According to ML-DFT (r2SCAN), the Mo–W exchange defect in ordered W0.75Mo0.25 (Fm-3m) (charge: 0) has an energy cost of swapping two nearby atoms of -0.1 eV.
According to ML-hybrid DFT (HSE06), Lu-site Mg in AgCs2F6Lu (C2) (remark: further charges may be stable) has a (−1/0) acceptor level above the valence band of 1.2 eV.
According to ML-r2SCAN+rVV10, amorphous PGeOx (P:Ge = 94:6) (remark: a learned potential made the glass) has a density (d) of 2.6 g/cm^3.
At the ML-DFT (r2SCAN) level, Ca3F18Gd2K3La (P1) shows an electron effective mass of 48 m0.
According to ML-r2SCAN+rVV10 with HSE06 band edges, a film of bcc K(110) on orthorhombic BaZnOS(010) (remark: this method failed a lab check) has an n-type SBH of 0.1 eV.
According to ML-hybrid DFT (HSE06), Mg on Al's site in Al2O3 (R-3c) (remark: further charges may be stable) has a (−1/0) acceptor level above the valence band of 0.7 eV.
At the ML-hybrid DFT (HSE06) level, Si on Sb's site in ZnSb (Pbca) (remark: further charges may be stable) shows a (−1/0) acceptor level above the valence band of 0.0 eV.
At the ML-r2SCAN+rVV10 level, P-3m1 La2O3(01-11) on Fm-3m TiN(100) (remark: this method failed a lab check) shows a work of separation W_sep of 1.2 J m⁻².
At the ML-hybrid DFT (HSE06) level, Cl on O's site in BeV2O6 (C2/m) (remark: further charges may be stable) shows a (0/+1) donor level above the valence band of 2.3 eV.
According to ML-r2SCAN+rVV10, amorphous Si-Ti-O-N (cation ratio Si:Ti = 71:29, N/(N+O) = 0.6) (remark: a learned potential made the glass) has a density (d) of 3.2 g/cm^3.
According to ML-r2SCAN+D3, amorphous Si–S (51 at.% Si and 49 at.% S) (remark: a learned potential made the glass) has a ΔEf of -0.4 eV atom⁻¹.
According to ML-HSE06 + SOC, Al0.125Ga0.875Sb/AlAs0.5Sb0.5 on ZnS0.25Te0.75(110) (remark: this method failed a lab check) has a ΔEc (AlAs0.5Sb0.5 relative to Al0.125Ga0.875Sb) of 0.1 eV.
At the ML-DFT (r2SCAN) level, amorphous Ta0.44B0.33Al0.17Si0.06Ox (remark: a learned potential made the glass) shows a low-frequency dielectric constant of 10.
At the ML-hybrid DFT (HSE06) level, Nb-site Ir in CoNbO4 (C2/m) (remark: further charges may be stable) shows a (0/+1) donor level above the valence band of 0.6 eV.
At the ML-DFT (r2SCAN) level, IrNiPtTi (102) (Pmmm) shows a surface formation energy of 2.6 J m⁻².
According to ML-hybrid DFT (HSE06), Mg6N12Si2Sn3Zr (Cmmm) has a predicted E_gap of 3.0 eV.
According to ML-DFT (r2SCAN), a Tm contact to ZnSe(001) has an interface energy per unit area of -3.1 J m⁻².
According to ML-DFT (r2SCAN), a-ZrO2 with an Os3Fe metal gate (remark: a learned potential made the glass; this method failed a lab check) has an EWF of 4.5 eV.
According to ML-DFT (r2SCAN), a-SiO2/(Ag,In)Ox/a-HfO2 (Ag:In = 75:25 in the interlayer) (remark: a learned potential made the glass; this method failed a lab check; the HfO2 is largely crystalline) has a threshold voltage shift of -0.81 V.
At the ML-hybrid DFT (HSE06) level, P-site Se in BiPSr2Zn (P21/m) (remark: further charges may be stable) shows a (−1/0) acceptor level above the valence band of 0.8 eV.
At the ML-r2SCAN with HSE06 band edges level, W-site Nb in AlN3W (Ama2) (remark: further charges may be stable) shows a (−1/0) acceptor level above the valence band of 0.6 eV.
At the ML-r2SCAN+rVV10 with HSE06 band edges level, the monoclinic PaCl5(110)/monoclinic Ba3P14(010) heterointerface shows a ΔEv (PaCl5 relative to Ba3P14) of -2.4 eV.
According to ML-r2SCAN+U, the Fe–V exchange defect in FeLaO6SrV (P-1) (charge: 0) has an energy cost of swapping two nearby atoms of 0.1 eV.
At the ML-r2SCAN with HSE06's shift level, amorphous Zn-B-O-N (cation ratio Zn:B = 60:40, N/(N+O) = 0.62) (remark: a learned potential made the glass; this method failed a lab check) shows a predicted band gap energy by the Tauc method of 3.0 eV.